Estimates, from a fitted model

# ML-estimated Debye temperature θ_D [K]; ML-estimated modulus of compression [GPa]; ML-estimated shear modulus [GPa]; ML-estimated T_m [K]
Cr5Sb3 = 300 90 45 1379
Na3Be2I7 = 130 14 5.8 614
Mn2.66Ir4.25Rh0.75B2 = 310 250 110 1710
VGd0.176Sr0.704 (Fm-3m, cubic) = 200 40 17 1164
CeSi3 = 410 90 61 1719
MoSn2 = 310 120 66 1492
LaSr0.29Ba0.71NiO4 = 360 120 59 1791
Li4Ga3Fe5O14 = 570 160 67 1525
V11Mo3W16 = 360 260 100 2561
Tm4Ni2.91Mn0.09O9.78 = 410 170 73 1897
magnesium germanium phosphide (I-42d, tetragonal) = 400 71 33 1321
HfAl8Cr4 = 500 120 80 1633
Pt3Ge = 240 230 59 1450
Lu2Co14B = 360 160 65 1548
KCdAs = 220 31 19 1138
rubidium hydrosulfide = 170 14 7.0 591
TbFe4Cu2.1Pd0.9O12 = 520 210 80 1501
Li0.9K0.1FeP = 410 59 43 1347
Pr2Mo2B3 = 350 130 62 1812
ZnRu(BO3)2 (R-3) = 550 170 66 1343
Nb0.95Re0.05 = 280 180 39 2533
EuSi0.3Ge2.7Pt = 250 90 41 1337
Er2As3 (I-43d, cubic) = 270 90 48 1778
Ba0.86Sr0.14Ge3 = 250 39 23 1090